Machine-learning estimates, not calculations

Ca(001) on TiAl-ended Ti3AlN(001) (antiperovskite structure) by estimated r2SCAN+rVV10 (remark: this method has passed no lab check, and failed one on pairs that react) → ideal work of separation (W_sep) 1.5 J/m^2
C2/m TaSb2(20-1) on P-3m1 SnS2(0001) by estimated r2SCAN+rVV10 (remark: this method failed a lab check: work of separation) → separation work 0.3 J/m^2
Cu3Al(001) on top of Ca3VN3(100) by estimated r2SCAN+rVV10 (remark: this method failed a lab check: work of separation) → separation work 1.2 J/m^2
PaAs(100) on top of HoTl(100) by estimated r2SCAN+rVV10 → separation work 2.3 J/m^2
CuTe(001) on top of MgCN2(11-20) by estimated r2SCAN+rVV10 (remark: this method failed a lab check: work of separation) → separation work 0.3 J/m^2
ZrNi3(10-10) on top of hexagonal Co(10-10) by estimated r2SCAN+rVV10 → separation work 4.1 J/m^2
Pm-3m YAg(111) on P63/mmc WB2(0001) by estimated r2SCAN+rVV10 → separation work 3.2 J/m^2
Fm-3m Al(111) on I4/mmm Ba2SnO4(001) by estimated r2SCAN+rVV10 (remark: this method failed a lab check: work of separation) → separation work 1.1 J/m^2